## La₃ScInAg (Pmc2₁)
ML-r²SCAN results
lowest plasmon excitation energy: 11 eV

## RhIrGeAl (P4mm)
ML-r²SCAN results
lowest plasmon excitation energy: 21 eV

## Zr₄Zn₃Cd₂Fe (P4mm)
ML-r²SCAN results
lowest plasmon excitation energy: 14 eV

## PrCa2Ga2Si2 (Immm)
ML-r²SCAN results
lowest plasmon excitation energy: 13 eV

## HfTe₂Cu (C2/m)
ML-r²SCAN results
lowest plasmon excitation energy: 17 eV

## NiPtSc₂ (P2₁/m)
ML-r²SCAN results
lowest plasmon excitation energy: 13 eV

## PdTl4 (C2/m)
ML-r²SCAN results
lowest plasmon excitation energy: 10 eV

## Zr2S3 (P-31c)
ML-r²SCAN results
lowest plasmon excitation energy: 19 eV

## ScLa₂Zr (I4/mmm)
ML-r²SCAN results
lowest plasmon excitation energy: 11 eV

## LaIr2Ga3 (P6/mmm)
ML-r²SCAN results
lowest plasmon excitation energy: 15 eV

## MoRh₂Pt (P-3m1)
ML-r²SCAN results
lowest plasmon excitation energy: 10 eV

## Hf₂SiTeS₂ (P-6m2)
ML-r²SCAN results
lowest plasmon excitation energy: 20 eV

## Sc₄Co₂NiRh (R-3m)
ML-r²SCAN results
lowest plasmon excitation energy: 13 eV

## ScAl₂Sn (P4/mmm)
ML-r²SCAN results
lowest plasmon excitation energy: 15 eV

## La₃Bi₂Sb (Cmcm)
ML-r²SCAN+rVV10 results
lowest plasmon excitation energy: 12 eV

## Ba₂In₃Ga₄Pt (Ibam)
ML-r²SCAN results
lowest plasmon excitation energy: 11 eV